TiTe2 (titanium telluride) (space group Pa-3)
functional: ML-r2SCAN
interband ε2 (1.5 eV): 15

Y-Ag-Al compound Y2Ag2Al (space group C2/m)
functional: ML-r2SCAN
interband ε2 (1.5 eV): 20

Sr8Ca4Al6Sb3Pt6 (space group C2/m)
functional: ML-r2SCAN
interband ε2 (1.5 eV): 15

Y3Cu2Zn2P4 (yttrium copper zinc phosphide) (space group P-3m1)
functional: ML-r2SCAN
interband ε2 (1.5 eV): 10

ErSi2 (erbium silicide) (space group P2/c)
functional: ML-r2SCAN
interband ε2 (1.5 eV): 30

Mn9Nb9Cu8SiRh6 (space group P21/m)
functional: ML-r2SCAN
interband ε2 (1.5 eV): 36

Ba6CaPt (space group R-3)
functional: ML-r2SCAN
interband ε2 (1.5 eV): 14

Cu5AgCa4 (space group P4/mmm)
functional: ML-r2SCAN
interband ε2 (1.5 eV): 13

LaCuCoIn (space group F-43m)
functional: ML-r2SCAN
interband ε2 (1.5 eV): 25

Zr8Ge2V (space group C2/m)
functional: ML-r2SCAN
interband ε2 (1.5 eV): 30

Pd6Cu5Sb (space group Immm)
functional: ML-r2SCAN
interband ε2 (1.5 eV): 24

Li-In compound Li2In5 (space group P4/mbm)
functional: ML-r2SCAN
interband ε2 (1.5 eV): 32

Sc3Ru2Ge3 (scandium ruthenium germanide) (space group Cmcm)
functional: ML-r2SCAN
interband ε2 (1.5 eV): 21

Sc2Ir8Bi (space group P4/mmm)
functional: ML-r2SCAN
interband ε2 (1.5 eV): 39

Hf-Ru-Ho compound Hf6RuHo2 (space group P-62m)
functional: ML-r2SCAN
interband ε2 (1.5 eV): 24

V3C2Al (space group P63/mmc)
functional: ML-r2SCAN
interband ε2 (1.5 eV): 24